formula, theory, result
rhombohedral CaMgC2O6(10-14)/tetragonal CdZnTe2(100) [zincblende (110)], ML-r2SCAN+rVV10 with HSE06 band edges, valence-band edge of CaMgC2O6 above that of CdZnTe2 -3.2 eV
tetragonal NbO2(101)/rhombohedral MoS2(0001), ML-r2SCAN+rVV10 with HSE06 band edges, valence-band edge of NbO2 above that of MoS2 0.0 eV
orthorhombic Ca2Si(001)/cubic InSb(111)A, ML-r2SCAN+rVV10 with HSE06 band edges, valence-band edge of Ca2Si above that of InSb 0.2 eV
tetragonal LaOF(001)/benitoite-type BaTiSi3O9(11-20), ML-r2SCAN+rVV10 with HSE06 band edges, valence-band edge of LaOF above that of BaTiSi3O9 1.4 eV
cubic RuSi(110)/rock-salt CdO(100), ML-r2SCAN+rVV10 with HSE06 band edges, valence-band edge of RuSi above that of CdO 1.8 eV
Fd-3m Si(110) on F-43m ScPdSb(100), ML-r2SCAN+rVV10 with HSE06 band edges, valence-band edge of Si above that of ScPdSb -0.6 eV
hexagonal CdS(10-10)/tetragonal CuGaS2(101), ML-r2SCAN+rVV10 with HSE06 band edges, valence-band edge of CdS above that of CuGaS2 -0.8 eV
"tetragonal TlSe(100)/stannite Cu2CdGeTe4(001), lattice match 2", ML-r2SCAN+rVV10 with HSE06 band edges, valence-band edge of TlSe above that of Cu2CdGeTe4 -0.5 eV